Estimates, from a fitted model

Columns: ML-estimated shear modulus [GPa]; ML-estimated Debye temperature θ_D [K]; ML-estimated thermal conductivity κ [W m⁻¹ K⁻¹]
La3O4 is 40 329 6.1
Mn<sub>6</sub>GaAs<sub>5</sub> (manganese gallium arsenide) is 32 276 4.52
ErAgF<sub>4</sub> (erbium silver fluoride) is 27 277 1.40
TmAlO<sub>3</sub> (thulium aluminum oxide) is 120 602 6.9
Ca<sub>2</sub>TiGeSe<sub>6</sub> is 20 232 0.66
Mg-Lu compound Mg<sub>3</sub>Lu is 28 302 48.7
CsZnF3 is 23 272 2.01
SrPtF<sub>6</sub> (strontium platinum fluoride) is 13 203 1.12